Estimates for ideal, clean interfaces

Formula & Method & Remark & Work of separation [J/m²] \\
\hline
Mg(0001) on Ga2O3(010) (β-gallia structure) & surrogate r²SCAN+rVV10 & this method failed a lab check: a work of adhesion's change between two substrates & 2.5 \\
Pm-3m HfIr3(100) on Pm-3m YMg(100) & surrogate r²SCAN+rVV10 & - & 4.76 \\
C2/m Pt3Si(11-1) on Fd-3m Ge(100) & surrogate r²SCAN+rVV10 & this method failed a lab check: work of separation & 2.54 \\
Ti2GaC (0001) [P63/mmc]/RbSmS2 (0001) [R-3m] interface & surrogate r²SCAN+rVV10 & this method failed a lab check: work of separation & 0.42 \\
Pa-3 RuS2(100) on Pnma CaZrO3(010) & surrogate r²SCAN+rVV10 & - & 0.99 \\
P63/mmc Zr2InN(0001) on Pm-3m BaMoO3(100) & surrogate r²SCAN+rVV10 & - & 3.62 \\
Mo2B (101) [I4/mcm]/FeSn (10-10) [P6/mmm] interface & surrogate r²SCAN+rVV10 & - & 3.27 \\
film of CuZn (110) on CeO2 (111) & surrogate r²SCAN+rVV10 & this method failed a lab check: a work of adhesion's change between two substrates & 1.28 \\
Ru5Si3 (100) [Pbam]/Ca2Sn (001) [Pnma] interface & surrogate r²SCAN+rVV10 & this method failed a lab check: work of separation & 2.55 \\
La2BiO2 (101) [I4/mmm]/Cu3AsS4 (010) [Pmn21] interface & surrogate r²SCAN+rVV10 & this method failed a lab check: work of separation & 1.43 \\
Fm-3m SnTe(100) on Fm-3m Cs2SnCl6(100) & surrogate r²SCAN+rVV10 & - & 0.17 \\
Ni(001) on Nb2O5(111) (B-type pentoxide structure) & surrogate r²SCAN+rVV10 & this method failed a lab check: a work of adhesion's change between two substrates & 1.71 \\
BaAg5 (11-21) [P6/mmm]/CuCl (110) [F-43m] interface & surrogate r²SCAN+rVV10 & this method failed a lab check: work of separation & 1.29 \\
P6/mmm ThNi2(10-10) on Fm-3m Cs2ZrCl6(110) & surrogate r²SCAN+rVV10 & this method failed a lab check: work of separation & 0.54 \\
film of Zn (0001) on Bi2O3 (−101) & surrogate r²SCAN+rVV10 & this method failed a lab check: a work of adhesion's change between two substrates & 0.66 \\
HfRu (100) [Pm-3m]/Sr2Nb5O9 (001) [P4/mmm] interface & surrogate r²SCAN+rVV10 & - & 2.53 \\
Th (100) [Fm-3m]/Ti3Al (0001) [P63/mmc] interface & surrogate r²SCAN+rVV10 & - & 2.98 \\
ScGe2 (010) [Cmcm]/RuO2 (100) [P42/mnm] interface & surrogate r²SCAN+rVV10 & - & 3.78 \\
PtCoO2 (11-20) [R-3m]/RbTmO2 (0001) [R-3m] interface & surrogate r²SCAN+rVV10 & this method failed a lab check: work of separation & 0.54 \\
C2/m Ta2Te3(20-1) on P-31m Ta2N(10-10) & surrogate r²SCAN+rVV10 & - & 1.53 \\
Fd-3m CoCr2O4(110) on Fm-3m CaS(100) & surrogate r²SCAN+rVV10 & - & 1.13 \\
R-3m KLaO2(0001) on P63/mmc WS2(0001) & surrogate r²SCAN+rVV10 & - & 0.26 \\
I41md NbP(001) on Pm-3m MgAu(111) & surrogate r²SCAN+rVV10 & - & 2.97 \\
film of AgMg (110) on Sc2O3 (110) & surrogate r²SCAN+rVV10 & this method failed a lab check: a work of adhesion's change between two substrates & 1.35 \\